Surrogate-model predictions

| crystal | theory | work of separation [J/m²] |
|---|---|---|
| cubic FeNi₃ (111) grown on cubic Pd₁₃Te₃ (111) | surrogate r2SCAN+rVV10 | 3.17 |
| cubic Li₃Sb (100) grown on cubic Mg₂Sn (110) | surrogate r2SCAN+rVV10 | 1.09 |
| orthorhombic BaSiO₃ (001) grown on anti-Ruddlesden–Popper Ca₄Bi₂O (001) | surrogate r2SCAN+rVV10 | 0.56 |
| AlB2-type YSi₂ (101̄1) grown on hexagonal PtSb (101̄1) | surrogate r2SCAN+rVV10 | 2.35 |